Estimated by a model fitted to DFT

{"compound": "P21/c MoO2(010) on Pm-3m NdHg(110)", "method": "ML-estimated r²SCAN+rVV10", "W_sep [J m-2]": 2.28}
{"compound": "film of NiAl (110) (Pm-3m) on Ba2BiSbO6 (10-14) (R-3)", "method": "ML-estimated r²SCAN+rVV10", "remark": "this method failed a lab check: work of separation", "W_sep [J m-2]": 1.58}
{"compound": "film of VB (010) (Cmcm) on Ta2B (211) (I4/mcm)", "method": "ML-estimated r²SCAN+rVV10", "W_sep [J m-2]": 5.59}
{"compound": "film of GeTe (111) (Fm-3m) on SrMg2As2 (0001) (P-3m1)", "method": "ML-estimated r²SCAN+rVV10", "W_sep [J m-2]": 0.78}
{"compound": "film of YGa2 (11-20) (P6/mmm) on Ti3Ge (110) (I-4)", "method": "ML-estimated r²SCAN+rVV10", "W_sep [J m-2]": 2.53}
{"compound": "PtSi (011) (MnP type)–Pt (111) interface", "method": "ML-estimated r²SCAN+rVV10", "remark": "this method has passed no lab check, and failed one on pairs that react", "W_sep [J m-2]": 3.56}
{"compound": "film of BaZrO3 (100) (Pm-3m) on ZrCoBi (110) (F-43m)", "method": "ML-estimated r²SCAN+rVV10", "W_sep [J m-2]": 1.75}
{"compound": "film of PtAl (110) (P2_13) on LiCl (100) (Fm-3m)", "method": "ML-estimated r²SCAN+rVV10", "remark": "this method failed a lab check: work of separation", "W_sep [J m-2]": 0.45}
{"compound": "Pnma SnS(100) on P6322 BaAl2O4(0001)", "method": "ML-estimated r²SCAN+rVV10", "W_sep [J m-2]": 0.62}
{"compound": "film of CuTe (001) (Pmmn) on RbTmS2 (0001) (R-3m)", "method": "ML-estimated r²SCAN+rVV10", "remark": "this method failed a lab check: work of separation", "W_sep [J m-2]": 0.25}
{"compound": "film of Ru (10-10) (P6_3/mmc) on Pd3Sn (100) (Pm-3m)", "method": "ML-estimated r²SCAN+rVV10", "W_sep [J m-2]": 4.35}
{"compound": "film of Mo5Si3 (101) (I4/mcm) on V3S (101) (I-42m)", "method": "ML-estimated r²SCAN+rVV10", "W_sep [J m-2]": 4.61}
{"compound": "Co(0001) on Ta2C(0001) (anti-CdI2 structure)", "method": "ML-estimated r²SCAN+rVV10", "remark": "this method has passed no lab check, and failed one on pairs that react", "W_sep [J m-2]": 5.59}
{"compound": "film of TiO (001) (C2/m) on Ir (111) (Fm-3m)", "method": "ML-estimated r²SCAN+rVV10", "W_sep [J m-2]": 3.96}
{"compound": "film of Fe2B (001) (I4/mcm) on Cu2ZnSnSe4 (100) (I-4)", "method": "ML-estimated r²SCAN+rVV10", "remark": "this method failed a lab check: work of separation", "W_sep [J m-2]": 2.14}
{"compound": "film of Mo (100) (Im-3m) on Rh2S3 (100) (Pbcn)", "method": "ML-estimated r²SCAN+rVV10", "remark": "this method failed a lab check: work of separation", "W_sep [J m-2]": 3.58}